Machine-learning estimates, not calculations

ML-HSE06 predicts that the (V_N–Nb_Ga) defect complex in wurtzite gallium nitride has a binding energy (Nb_Ga^{×} + V_N′ ⇌ (Nb_Ga–V_N)′, energy released on pairing) of 2 eV.

ML-estimated HSE06 predicts that the (Cu_i–Cr_i) defect complex in hexagonal lanthanum oxide has a binding energy (Cr_i^{•••} + Cu_i^{••} ⇌ (Cr_i–Cu_i)^{•••••}, energy released on pairing) of -0.5 eV.

ML-HSE06 predicts that Al on Si's site next to Zn on Si's site in 4H-SiC (P63mc) has a binding energy (Al_Si^{×} + Zn_Si^{×} ⇌ (Al_Si–Zn_Si)^{×}, energy released on pairing) of 0.28 eV.

estimated HSE06 predicts that Mg on Zr's site next to interstitial K in monoclinic ZrO2 (P21/c) has a binding energy (neutral defects, energy released on pairing) of 4.29 eV.

surrogate HSE06 predicts that Ba on Hf's site next to Re on Hf's site in monoclinic HfO2 (P21/c) has a binding energy (Ba_Hf′′ + Re_Hf′′ ⇌ (Ba_Hf–Re_Hf)′′′′, energy released on pairing) of -0.66 eV.

ML-predicted HSE06 gives the (O_i–Zr_La) defect complex in rhombohedral lanthanum aluminate (No. 167) a binding energy (Zr_La^{•} + O_i^{••} ⇌ (Zr_La–O_i)^{•••}, energy released on pairing) of 0.36 eV.

ML-HSE06 gives the (Ga_Si–Al_Si) defect complex in c-silicon a binding energy (Al_Si′ + Ga_Si′ ⇌ (Al_Si–Ga_Si)′′, energy released on pairing) of -0.67 eV.

ML-HSE06 gives C on B's site next to Sc on B's site in h-BN (P63/mmc) a binding energy (Fermi level at the conduction band minimum, energy released on pairing) of 0.97 eV.

ML-predicted HSE06 predicts that the (Sn_Ti–P_O) defect complex in antiferrodistortive strontium titanate has a binding energy (P_O^{•••} + Sn_Ti^{×} ⇌ (P_O–Sn_Ti)^{•••}, energy released on pairing) of 0.08 eV.

ML-predicted HSE06 predicts that the (Ga_Mo–Ga_Mo) defect complex in molybdenite (molybdenum disulfide) (No. 194) has a binding energy (Ga_Mo′ + Ga_Mo′ ⇌ (Ga_Mo–Ga_Mo)′′, energy released on pairing) of 0.13 eV.

ML-HSE06 predicts that the (Li_Al–Hf_Al) defect complex in sapphire (alumina) has a binding energy (Hf_Al^{•} + Li_Al^{×} ⇌ (Hf_Al–Li_Al)^{•}, energy released on pairing) of 0.62 eV.

ML-estimated HSE06 predicts that the (O_i–Zn_Ga) defect complex in IGZO (No. 10) (long-range-ordered alloy) has a binding energy (neutral defects, energy released on pairing) of 0.85 eV.

ML-HSE06 gives the (Sr_W–C_W) defect complex in 2H-tungsten disulfide a binding energy (Fermi level at the conduction band minimum, energy released on pairing) of -0.06 eV.

ML-estimated HSE06 predicts that the (Be_i–As_Hf) defect complex in HZO (No. 7) (long-range-ordered alloy) has a binding energy (neutral defects, energy released on pairing) of 2.42 eV.

estimated HSE06 gives C on Te's site next to Ga on Te's site in zinc-blende CdTe (F-43m) a binding energy (C_Te′′ + Ga_Te′ ⇌ (C_Te–Ga_Te)′′′, energy released on pairing) of -0.28 eV.

ML-predicted HSE06 predicts that the (V_As–Nb_In) defect complex in CuAu-I ordered InGaAs2 (No. 115) (long-range-ordered alloy) has a binding energy (neutral defects, energy released on pairing) of 0.33 eV.